Predictions of a model fitted to DFT for materials that may not exist (not calculations)

We ran ML-DFT-r2SCAN on a neutral Ir vacancy in IrCdSi (Pnma) (Ir-rich) and found that its energy of formation is 1.99 eV.
When neutral v(B) in tantalum monoboride (I4_1md) (B-rich) is calculated with ML-DFT-r2SCAN, the energy of formation is 2.68 eV.
When neutral v(O) in Na2MgGeO4 (Pc) (O-rich) is calculated with ML-DFT-r2SCAN, the energy of formation is 4.44 eV.
When neutral v(Ca) in CaYCuS3 (Cmcm) (Ca-rich) is calculated with ML-DFT-r2SCAN, the energy of formation is 5.51 eV.
When neutral v(Se) in Ag4TeSe2 (P1) (Se-rich) is calculated with ML-DFT-r2SCAN, the energy of formation is 1.12 eV.
We ran ML-DFT-r2SCAN on neutral v(O) in SrGa4O7 (P6_3/m) (O-rich) and found that its energy of formation is 4.73 eV.
We ran ML-r2SCAN+rVV10 on neutral v(Te) in Sc3BiTe (P4/nmm) (Te-rich) and found that its energy of formation is 3.84 eV.
When neutral v(Bi) in Sc6AgBi2 (P-62m) (Bi-rich) is calculated with ML-DFT-r2SCAN, the energy of formation is 3.82 eV.